Surrogate-model predictions

The +3 state of diffusing Y interstitials in diamond was studied in estimated r2SCAN, where its long-range migration barrier equals 2.7 eV. Within ML-r2SCAN, Se on interstitial sites with charge +6 in Ga2O3 (β-phase) is found to have a kinetic barrier to long-range diffusion of 2.14 eV. H_Ir + V_Ir complex in Ir (fcc) was studied in estimated r2SCAN, where its activation energy for migration equals 0.99 eV. Within surrogate r2SCAN, the +1 state of diffusing Ni interstitials in InP (zinc-blende) is found to have a migration energy of 0.54 eV. Se atom at an interstitial site in the +4 charge state in Y2O3 (bixbyite) was studied in estimated HSE06, where its activation energy for migration equals 2.17 eV. Within ML-HSE06, the +2 state of Hf_B bound to a nearest-neighbour B vacancy in BAs (F-43m) (zinc-blende) is found to have a migration energy of 4.14 eV. Co_i [+2] in α-Al2O3 was studied in ML-r2SCAN, where its migration energy equals 3.27 eV. Vacancy-assisted P on Ta sites (with V_Ta) in Ta (Im-3m) (bcc) was studied in ML-predicted r2SCAN, where its diffusion barrier equals 1.09 eV. The W interstitial in the +2 charge state in germanium was studied in ML-r2SCAN, where its migration energy equals 1.09 eV. Within estimated r2SCAN, mobile interstitial Mo in the +1 charge state in zinc-blende GaSb is found to have a migration barrier of 0.87 eV. Within ML-predicted r²SCAN, interstitial vanadium diffusion in fluorite-type calcium difluoride (5+ charge state) is found to have a migration barrier of 2.46 eV. Interstitially diffusing H [-1] in crystalline InGaZnO4, with Ga and Zn ordered in rows was studied in ML-predicted r2SCAN, where its kinetic barrier to long-range diffusion equals 0.9 eV. Migration of interstitial Pt in LaAlO3 (R-3c) (rhombohedral, charge +2) was studied in ML-predicted r2SCAN, where its migration barrier equals 2.41 eV. The Zr_C–V_C complex, q = +4 in SiC (4H) was studied in ML-estimated r2SCAN, where its rate-limiting migration barrier equals 5.19 eV. Within ML-estimated r2SCAN, Pt in interstitial configuration [+1] in ZnS (zinc-blende) is found to have a migration energy of 0.47 eV. Within ML-estimated r2SCAN, interstitial W atoms, q = +1 in zinc-blende GaAs is found to have a migration barrier of 1.07 eV.